Learned estimates of DFT results for possibly hypothetical materials (not first-principles results).

When Y2Zr4AlCo2P6 (space group P4/mmm) is calculated with ML-r²SCAN, the imaginary part of the interband dielectric function at 1.5 eV is 19.
We ran ML-r²SCAN on hexagonal CuRhGa2Ge2 (space group P-6m2, #187) and found that its imaginary part of the interband dielectric function at 1.5 eV is 25.